Approximate values from a learned model for known or invented materials (not simulated directly).

When glassy WBP (atomic ratio W:B:P = 57:18:25) is calculated with ML-r2SCAN meta-GGA (remark: a learned potential made the glass; the modulus is about 15% above a fully relaxed glass's), the elastic modulus is 227 GPa.

We ran ML-r²SCAN with HSE06's shift on glassy GeAsSbTe (atomic ratio Ge:As:Sb:Te = 4:44:19:33) (remark: a learned potential made the glass; this method failed a lab check) and found that its estimated optical gap E_opt from Tauc extrapolation is 0.56 eV.